Surrogate-model predictions

α-SnO (P4/nmm), Ag on Sn's site next to C on O's site; estimated HSE06; binding energy (positive if they attract) (between neutral defects) 0.64 eV
cubic diamond (C), substitutional P impurity paired with interstitial Na; ML-predicted HSE06; binding energy (positive if they attract) (P_C(+1) + Na_i(+1) → P_C–Na_i(+2)) -1.38 eV
hexagonal La2O3, interstitial Co paired with interstitial Ni; estimated HSE06; binding energy (positive if they attract) (Co_i(+1) + Ni_i(+1) → Co_i–Ni_i(+2)) 0.11 eV
cubic Y2O3, Li incorporated on the Y sublattice paired with an O monovacancy; surrogate HSE06; binding energy (positive if they attract) (Fermi level at mid-gap) 2.14 eV
wurtzite AlN (P63mc), Fe on Al's site next to Re on Al's site; ML-estimated HSE06; binding energy (positive if they attract) (Fe_Al(-1) + Re_Al(0) → Fe_Al–Re_Al(-1)) 0.53 eV
2H-MoS2 (P63/mmc), Se incorporated on the S sublattice paired with interstitial Li; ML-estimated HSE06; binding energy (positive if they attract) (between neutral defects) -0.08 eV
MgO, C incorporated on the O sublattice paired with interstitial K; ML-predicted HSE06; binding energy (positive if they attract) (Fermi level at the valence band's top) -1.82 eV
3C-SiC (F-43m), B on Si's site next to Sn on C's site; ML-predicted HSE06; binding energy (positive if they attract) (B_Si(0) + Sn_C(+1) → B_Si–Sn_C(+1)) 2.99 eV